Surrogate-model predictions

Crystal; Symmetry; Case; Method; Result
wurtzite aluminum nitride; -; tin–barium complex (Sn_Al–Ba_Al); ML-HSE; binding energy (positive if they attract) (Ba_Al(+1) + Sn_Al(+1) → Ba_Al–Sn_Al(+2)) -0.15 eV
HfO2 (hafnium dioxide); Pca2_1; lutetium–lutetium complex (Lu_Hf–Lu_Hf); estimated HSE; binding energy (positive if they attract) (Lu_Hf(0) + Lu_Hf(0) → Lu_Hf–Lu_Hf(0)) 0.73 eV
zinc-blende InP; F-43m; P on In's site next to W on In's site; surrogate HSE; binding energy (positive if they attract) (between neutral defects) 0.64 eV
monoclinic gallia; -; manganese–hydrogen complex (Mn_i–H_i); ML-HSE; binding energy (positive if they attract) (H_i(+1) + Mn_i(+2) → H_i–Mn_i(+3)) -0.61 eV
zinc-blende GaP; F-43m; Li on Ga's site next to Ta on Ga's site; ML-predicted HSE; binding energy (positive if they attract) (Li_Ga(-2) + Ta_Ga(0) → Li_Ga–Ta_Ga(-2)) 0.19 eV
diamond cubic Si; Fd-3m; Ag on Si's site next to Zn on Si's site; ML-HSE; binding energy (positive if they attract) (Ag_Si(+1) + Zn_Si(0) → Ag_Si–Zn_Si(+1)) 1.73 eV
alpha-quartz silicon dioxide; P3_221; tellurium–germanium complex (Te_O–Ge_Si); ML-HSE; binding energy (positive if they attract) (Ge_Si(0) + Te_O(+2) → Ge_Si–Te_O(+2)) 0.88 eV
rock-salt magnesia; -; tin–carbon complex (Sn_Mg–C_O); surrogate HSE; binding energy (positive if they attract) (C_O(0) + Sn_Mg(+2) → C_O–Sn_Mg(+2)) 1 eV
HfZrO4 (HZO); Pc; silicon–fluorine complex (Si_Hf–F_O), atomically ordered alloy; surrogate HSE; binding energy (positive if they attract) (F_O(-1) + Si_Hf(-2) → F_O–Si_Hf(-3)) 0.79 eV
zinc-blende ZnS; F-43m; sodium–calcium complex (Na_i–Ca_Zn); estimated HSE; binding energy (positive if they attract) (Fermi level at the valence band's top) 0.13 eV
hexagonal La2O3; P-3m1; Li on La's site next to Zn on La's site; estimated HSE; binding energy (positive if they attract) (Li_La(0) + Zn_La(+1) → Li_La–Zn_La(+1)) 1.04 eV
diamond-cubic germanium; Fd-3m; potassium–tin complex (K_i–Sn_Ge); ML-HSE; binding energy (positive if they attract) (Sn_Ge(0) + K_i(+1) → Sn_Ge–K_i(+1)) 0.06 eV
rhombohedral LaAlO3; R-3c; Hf on Al's site next to Se on O's site; ML-predicted HSE; binding energy (positive if they attract) (Hf_Al(+1) + Se_O(0) → Hf_Al–Se_O(+1)) 0.03 eV
h-boron nitride; P6_3/mmc; copper–beryllium complex (Cu_i–Be_i); estimated HSE; binding energy (positive if they attract) (between neutral defects) 1.23 eV
beta-silicon nitride; -; rhenium–hafnium complex (Re_Si–Hf_Si); ML-estimated HSE; binding energy (positive if they attract) (Hf_Si(-1) + Re_Si(-1) → Hf_Si–Re_Si(-2)) 0.68 eV
HfSiO4; I41/amd; I on O's site next to La on Si's site; surrogate HSE; binding energy (positive if they attract) (I_O(+3) + La_Si(+1) → I_O–La_Si(+4)) 2.17 eV